At the ML-r2SCAN+rVV10 level, melt-quenched amorphous AlCaBON (34 at.% Al, 7.4 at.% Ca, 5.1 at.% B, 28.3 at.% O and 25.1 at.% N) (remark: a learned potential made the glass) shows a volumetric mass density of 2.92 g/cm³.